Output of a DFT surrogate (not calculations).

With ML-HSE06 + SOC, we obtain for the interface of In₀.₇₅Ga₀.₂₅P with ZnSe grown on Si₀.₇₅Ge₀.₂₅(001) (remark: this method failed a lab check) a CBM of ZnSe relative to In₀.₇₅Ga₀.₂₅P of 0.18 eV.